Crystal, Symmetry, Theory, Ideal PCE at 0.5 μm absorber thickness (direct transitions only) [%]
Al2PrLaO6, "I-4, no. 82", ML-r2SCAN shifted to the HSE06 gap, 0.0
Mo2TlO2Cl7, "P-1, no. 2", ML-r2SCAN+U+rVV10 shifted to the HSE06 gap, 3.9
ordered Mg0.5Zn0.5F2, "I41md, no. 109", ML-r2SCAN+U shifted to the HSE06 gap, 0.0
ZrNi2O4, "Pnma, no. 62", ML-r2SCAN+U shifted to the HSE06 gap, 0.1
Ag3CaGePS6, "I222, no. 23", ML-r2SCAN shifted to the HSE06 gap, 10.2
Mo(VO4)2, P-3m1, ML-r2SCAN+rVV10 shifted to the HSE06 gap, 9.2
BiRbSeTe, "R3m, no. 160", ML-r2SCAN+rVV10 shifted to the HSE06 gap, 18.7
Zn2NI, Pbca, ML-r2SCAN+rVV10 shifted to the HSE06 gap, 2.7